# Machine-learning estimates for known or invented materials

| Crystal | Symmetry | Theory | Density of states at the Fermi energy [per eV per atom] |
|---|---|---|---|
| CaY2Mn3Al9 | P-43m | ML-r²SCAN | 0.369 |
| Rh2Al2Te | Cc, #9 | ML-r²SCAN+rVV10 | 0.219 |
| O2Ni2Ge3 | Cmcm, #63 | ML-r²SCAN | 0.272 |
| Cu6Tc3Te2Se8 | Immm, #71 | ML-r²SCAN | 0.349 |
| LaCu2 | P6/mmm, #191 | ML-r²SCAN | 0.63 |
| Si4MnAu | P-1 | ML-r²SCAN | 0.225 |
| GdPb3 | Cmmm, #65 | ML-r²SCAN | 0.563 |
| CaMg3La8 | R3m | ML-r²SCAN | 1.12 |